Estimates, from a fitted model

# ML-estimated characteristic Debye temperature [K]; ML-estimated melting point T_m [K]; ML-estimated formation enthalpy [eV atom⁻¹]
Ca0.6Ba0.4Cu3Ru4O12: 499, 1500, -1.30
Ba0.05K0.95SbO3: 384, 1700, -1.90
YbNi2Pb: 189, 1300, -0.34
P63mc Re7N3: 477, 2500, -0.08
HfTi2: 286, 1900, -0.03
Hf1.74Ni2Sn1.26: 311, 1700, -0.60
NaNi3Pt15: 265, 1700, -0.05
ZnFeP: 418, 1300, -0.40
cubic KTe2 (Fd-3m): 140, 780, -0.63
Pt7Li3: 270, 1600, -0.37
ScGePt2: 252, 1800, -1.00
Fe2SnIr: 276, 1600, -0.15
HfMo2Ga4: 374, 1700, -0.35
Ba2Cu2Mg(SO)2: 314, 1600, -1.95
Sr2Eu2SeO4: 297, 1900, -3.08
GdTiTe: 221, 1900, -1.07
NaCoSi: 350, 1200, -0.25
KCo3Ru4O12: 476, 1500, -1.29
BiPd2Te2: 160, 1000, -0.37
Ti1.11Zr3.89Sn3: 303, 2000, -0.67
WTe1.99Se0.01: 137, 1400, -0.13
TaReP: 315, 2400, -0.64
LaZn0.6As0.2Sb1.8: 246, 1400, -0.91
Ba0.85Ca3.98Eu0.02P12: 355, 1400, -0.82